Estimated by a model fitted to DFT

| formula | theory | work of separation [J/m²] |
|---|---|---|
| film of rock-salt NdTe(100) on rutile IrO2(110) | surrogate r2SCAN+rVV10 | 3.01 |
| film of hexagonal Ru(10-11) on hexagonal MgB2(10-11) | surrogate r2SCAN+rVV10 | 4.33 |
| P63/mmc K3Bi(0001) on Pnma SnSe(100) | surrogate r2SCAN+rVV10 | 0.42 |
| Fm-3m KI(110) on R-3m KErS2(0001) | surrogate r2SCAN+rVV10 | 0.34 |